F incorporated on the Se sublattice (F_Se) in GaSe in P6_3/mmc, no. 194 was studied in ML-DD-RSH-CAM (remark: further charges may be stable), where its transition level above valence band (0/-1) equals 1.14 eV.